Surrogate-model predictions

Task: estimate the ML-estimated r2SCAN+rVV10 result for a Fe(111) (Im-3m)/CoSn2(110) (I4/mcm) stack.
Answer: work of separation 3.1 J/m²

Q: What does ML-estimated r2SCAN+rVV10 give for a Rh(100) (Fm-3m)/RbF(100) (Fm-3m) stack (remark: this method failed a lab check: work of separation)?
A: The work of separation is 0.4 J/m².

Task: estimate the ML-estimated r2SCAN+rVV10 result for a MgAg(110) (Pm-3m)/TaB2(10-12) (P6/mmm) stack.
Answer: work of separation 2.4 J/m²

Task: estimate the ML-estimated r2SCAN+rVV10 result for brookite-structured TiO2(001) with a Li(110) overlayer (remark: this method failed a lab check: a work of adhesion's change between two substrates).
Answer: work of separation 2.1 J/m²

Task: estimate the ML-estimated r2SCAN+rVV10 result for a Hf3AlN(001) (Cmcm)/SrZnO2(100) (Pnma) stack (remark: this method failed a lab check: work of separation).
Answer: work of separation 2.6 J/m²

Task: estimate the ML-estimated r2SCAN+rVV10 result for a WB2(10-12) (P63/mmc)/Cu(110) (Fm-3m) stack.
Answer: work of separation 3.3 J/m²

Q: What does ML-estimated r2SCAN+rVV10 give for P-6m2 ZrTe(11-20) on Pnma NiSi(001)?
A: The work of separation is 1.9 J/m².

Q: What does ML-estimated r2SCAN+rVV10 give for a SrMoO4(001) (I41/a)/BaMoO4(112) (I41/a) stack?
A: The work of separation is 0.9 J/m².

Task: estimate the ML-estimated r2SCAN+rVV10 result for a SnO2(110) (P42/mnm)/KO(010) (Cmce) stack.
Answer: work of separation 0.8 J/m²

Task: estimate the ML-estimated r2SCAN+rVV10 result for Pt(001) on CdF2(110) (fluorite structure) (remark: this method failed a lab check: a work of adhesion's change between two substrates).
Answer: work of separation 1.1 J/m²

Q: What does ML-estimated r2SCAN+rVV10 give for a FeNi3(100) (Pm-3m)/MgTi2O5(110) (Cmcm) stack (remark: this method failed a lab check: work of separation)?
A: The work of separation is 1.7 J/m².

Task: estimate the ML-estimated r2SCAN+rVV10 result for an Au(111) (Fm-3m)/Ru2Si(100) (Pnma) stack.
Answer: work of separation 3 J/m²

Task: estimate the ML-estimated r2SCAN+rVV10 result for Fd-3m Ge(100) on P42/nmc Zn3P2(001).
Answer: work of separation 1.3 J/m²

Task: estimate the ML-estimated r2SCAN+rVV10 result for I41/amd YSi2(001) on Fd-3m ZrW2(111).
Answer: work of separation 4.4 J/m²

Q: What does ML-estimated r2SCAN+rVV10 give for Pm-3m CoAl(100) on Fm-3m LiCl(100) (remark: this method failed a lab check: work of separation)?
A: The work of separation is 1.1 J/m².

Q: What does ML-estimated r2SCAN+rVV10 give for an In(110) (I4/mmm)/MoO2(101) (P42/mnm) stack?
A: The work of separation is 1.3 J/m².

Task: estimate the ML-estimated r2SCAN+rVV10 result for β-silicon nitride-structured Si3N4(0001) with a Cu(111) overlayer (remark: this method failed its lab check).
Answer: work of separation 1.5 J/m²

Task: estimate the ML-estimated r2SCAN+rVV10 result for TiN(001) with a Re(0001) overlayer (remark: this method has passed no lab check, and failed one on pairs that react).
Answer: work of separation 2.4 J/m²

Q: What does ML-estimated r2SCAN+rVV10 give for Pnma ZrGe(001) on F-43m AlAs(111)A (remark: this method failed a lab check: work of separation)?
A: The work of separation is 1.5 J/m².

Q: What does ML-estimated r2SCAN+rVV10 give for a PtTe(0001) (R-3m)/NdZn(111) (Pm-3m) stack?
A: The work of separation is 2 J/m².

Task: estimate the ML-estimated r2SCAN+rVV10 result for Pnnm CuSe2(101) on I4/mmm TiAl3(001).
Answer: work of separation 2.7 J/m²

Task: estimate the ML-estimated r2SCAN+rVV10 result for a RuB2(100) (Pmmn)/Ir(111) (Fm-3m) stack.
Answer: work of separation 4.7 J/m²

Q: What does ML-estimated r2SCAN+rVV10 give for Nb-terminated NbB2(0001) with a Cu3Au(111) overlayer (remark: this method has passed no lab check, and failed one on pairs that react)?
A: The work of separation is 4.1 J/m².

Q: What does ML-estimated r2SCAN+rVV10 give for Pnnm Zr2Se(100) on Pm-3m NiAl(111)?
A: The work of separation is 2.4 J/m².

Task: estimate the ML-estimated r2SCAN+rVV10 result for a Ti2AlC(0001) (P63/mmc)/RuO2(100) (P42/mnm) stack.
Answer: work of separation 5.5 J/m²

Q: What does ML-estimated r2SCAN+rVV10 give for P63/mmc Zr2N2S(0001) on P-3m1 MgCl2(0001)?
A: The work of separation is 0.3 J/m².

Q: What does ML-estimated r2SCAN+rVV10 give for a RuAl2(001) (Fddd)/Rb2S(111) (Fm-3m) stack?
A: The work of separation is 0.4 J/m².

Q: What does ML-estimated r2SCAN+rVV10 give for Fd-3m TiW(100) [bcc (100)] on I4/mmm Mn2Au(103)?
A: The work of separation is 3.3 J/m².

Task: estimate the ML-estimated r2SCAN+rVV10 result for AlF3(11−20) with a Ce(111) overlayer (remark: this method failed a lab check: a work of adhesion's change between two substrates).
Answer: work of separation 0.9 J/m²

Task: estimate the ML-estimated r2SCAN+rVV10 result for a TiC(100) (Fm-3m)/TmNiSb(110) (F-43m) stack (remark: this method failed a lab check: work of separation).
Answer: work of separation 2 J/m²

Task: estimate the ML-estimated r2SCAN+rVV10 result for a Pt2Ge3(001) (Pnma)/Ru(10-10) (P63/mmc) stack.
Answer: work of separation 3.5 J/m²

Q: What does ML-estimated r2SCAN+rVV10 give for P63/mmc Cd(10-11) on P-31c Ti3O(0001)?
A: The work of separation is 2.9 J/m².